According to ML-DFT-r2SCAN, AgHoS2 in P212121 has an ε(0) of 16.2. At the ML-r2SCAN+rVV10 level, VAl5Hg2Rb8Te16 in P21/c shows a bulk modulus of 17.8 GPa. At the ML-DFT-HSE06 level, MnCl2·H2O in Pnma shows a high-frequency dielectric constant ε_∞ of 2.91. At the ML model of the study of adsorption in HSE06 (starting from r2SCAN's structures) level, the (11-1) surface of Ti7Pd9Sb9 in C2 shows a hybrid-DFT (HSE06) adsorption energy for *H of -0.51 eV. At the ML-DFT-r2SCAN level, amorphous silicon lanthanum boron oxynitride (La/(Si+La+B) = 0.17, B/(Si+La+B) = 0.05, N/(N+O) = 0.56) (remark: a learned potential made the glass) shows a static dielectric constant of 10.2. At the ML-r2SCAN+rVV10 level, Ni9Sb6OF47 in C2/m (remark: without LO-TO splitting) shows a highest Γ-point phonon frequency of 731 1/cm. According to ML-r2SCAN+rVV10, Cs10Se4O in C2/c has a m_e* of 0.37 mₑ. At the ML-DFT-HSE06 level, Zn3BN3 in Cm shows a predicted VBM–CBM gap of 1.62 eV. According to ML-DFT-r2SCAN, CoZn2Se3 in Cc has a high-frequency dielectric constant ε_∞ of 7.35. According to ML-r2SCAN+rVV10, a monoclinic SrAl4O7 (001)/tetragonal BaSrTi2O6 (110) [perovskite (100)] junction (remark: this method failed a lab check) has an interfacial work of separation of 2.02 J/m^2. At the ML-DFT-r2SCAN level, La5Ge in Cm shows a predicted VBM–CBM gap of 0.00 eV. According to ML-DFT-r2SCAN, Cs2SnSb2Pb4O13 in Imm2 has a m_e* of 0.59 mₑ. According to ML-r2SCAN+rVV10, the (111) surface of Ag2La2SiSe6 in C2 has a specific surface energy of 0.59 J/m^2. At the ML-DFT-r2SCAN level, NiIrZr in P21/m shows a predicted VBM–CBM gap of 0.00 eV. According to ML-DFT-r2SCAN, amorphous Hf0.36P0.32In0.29Al0.03O2 (remark: a learned potential made the glass) has a static dielectric constant of 11.4. According to ML-r2SCAN+rVV10, the 1L-antimonene/Au (111) interface has a rigid work of separation of 0.95 J/m^2. According to ML-DFT-r2SCAN, Pt9CuAl3Ca21Ba3 in P21/m has a predicted VBM–CBM gap of 0.00 eV. At the ML-r2SCAN+rVV10 with HSE06 band edges level, the hexagonal Zn (0001)/orthorhombic GdScO3 (001) contact (remark: this method failed a lab check; 4f levels left out) shows an n-SBH of 2.88 eV. At the ML-DFT-r2SCAN level, Cs2GeF6 in P-3m1 shows a m_e* of 0.60 mₑ. At the ML-DFT-HSE06 level, amorphous Mg0.05Ge0.14Sb0.14S0.67 (remark: a learned potential made the glass) shows a predicted E_gap (excl. tail states) of 2.77 eV. According to ML-r2SCAN+rVV10 with HSE06 band edges, the MAX-phase Ti2GaN (0001)/hexagonal GaN (0001)A contact, fit 2 (remark: this method failed a lab check) has an n-SBH of 1.48 eV. At the ML-r2SCAN+rVV10 with HSE06 band edges level, the orthorhombic Ca3GeO (121)/cubic GeTe (110) heterointerface shows a VBO (Ca3GeO relative to GeTe) of 0.36 eV. At the ML-r2SCAN with hybrid band edges level, amorphous Be0.7Zr0.3O1.3 on monolayer WSe2 (remark: a learned potential made the glass; this method failed a lab check) shows a CBO (Be0.7Zr0.3O1.3 relative to WSe2) of 2.05 eV. According to ML-r2SCAN+rVV10 with HSE06 band edges, a Zr-for-Y substitution (Zr_Y) in In3YSe6 in P21/m (growth conditions giving the lowest defect formation energy) (remark: further charges may be stable) has an energy of defect formation with the Fermi level at the gap centre of 0.08 eV.